compound; functional; remark; W_sep [J/m^2]
Pd(001) coating on WSi-ended W5Si3(110); ML-r2SCAN+rVV10; this method failed a lab check; 5.0
CuAu(101) coating on SrF2(111); ML-r2SCAN+rVV10; this method failed a lab check; 0.5
Nb(110) coating on Ta-ended Ta2AlC(0001); ML-r2SCAN+rVV10; this method failed a lab check; 5.0
TiAl(101) coating on ZnGa2O4(001); ML-r2SCAN+rVV10; this method failed a lab check; 1.9
K(110) on MgGa2O4(001) (spinel structure); ML-r2SCAN+rVV10; this method failed a lab check; 0.5
TiAl(101) coating on RhSi(001); ML-r2SCAN+rVV10; this method failed a lab check; 3.4
Ag(111) coating on Hf-ended HfB2(0001); ML-r2SCAN+rVV10; this method failed a lab check; 3.3
Co(0001) on MoO2(100) (tugarinovite structure); ML-r2SCAN+rVV10; this method failed a lab check; 1.9
Sr(001) coating on MgF2(101); ML-r2SCAN+rVV10; this method failed a lab check; 0.6
Ag(001) coating on Ti-ended Ti2AlC(0001); ML-r2SCAN+rVV10; this method failed a lab check; 3.3
Na(110) coating on Ta-ended Ta2N(10−11); ML-r2SCAN+rVV10; this method failed a lab check; 1.6
Co(0001) coating on B-ended W2B(001); ML-r2SCAN+rVV10; this method failed a lab check; 4.6
Nb(110) coating on Sc2Si2O7(110); ML-r2SCAN+rVV10; this method failed a lab check; 1.5
W(110) coating on Y2O3(110); ML-r2SCAN+rVV10; this method failed a lab check; 1.6
CuZn(110) on MgCO3(10−14) (calcite structure); ML-r2SCAN+rVV10; this method failed a lab check; 0.4
CuAu(101) coating on ZrSi(111); ML-r2SCAN+rVV10; this method failed a lab check; 2.7
Ta(110) coating on MgAl2O4(001); ML-r2SCAN+rVV10; this method failed a lab check; 1.0
CuZn(110) coating on MgF2(110); ML-r2SCAN+rVV10; this method failed a lab check; 0.5
Al3Sc(111) on Sr-ended SrHfO3(101) (orthorhombic perovskite structure); ML-r2SCAN+rVV10; this method failed a lab check; 1.1
Al(001) coating on CoSi(001); ML-r2SCAN+rVV10; this method failed a lab check; 2.8
CuZn(110) on SrMoO4(001) (scheelite structure); ML-r2SCAN+rVV10; this method failed a lab check; 0.5
Co(0001) coating on ThO2(110); ML-r2SCAN+rVV10; this method failed a lab check; 1.2
Tl(0001) coating on V2C(111); ML-r2SCAN+rVV10; this method failed a lab check; 1.9
Pd(001) on Sc2O3(110) (bixbyite structure); ML-r2SCAN+rVV10; this method failed a lab check; 1.4